Machine-learning estimates, not calculations

According to surrogate r2SCAN+rVV10, a Mg(0001)/Co₂Al₉(101) stack has an ideal work of separation (W_sep) of 2.1 J/m².
According to surrogate r2SCAN+rVV10, a Fe(100)/SrS₂(112) stack (remark: this method failed a lab check: work of separation) has an ideal work of separation (W_sep) of 2.2 J/m².